# Output of a DFT surrogate for known or invented materials (not calculations)

KNdO$_{2}$ (space group #194) by ML-DFT-r2SCAN -> hole eff. mass 3.3 m₀
In$_{3}$PO$_{4}$ (space group #173) by ML-DFT-r2SCAN -> hole eff. mass 0.49 m₀
Be$_{2}$Ge$_{3}$CN$_{4}$ (space group #115) by an ML model of a calculation of effective masses (r2SCAN on HSE06's structure, without spin-orbit coupling) -> direction-averaged hole mass 0.78 m₀
CaInGaO$_{4}$ (space group #63) by ML-DFT-r2SCAN -> hole eff. mass 2.09 m₀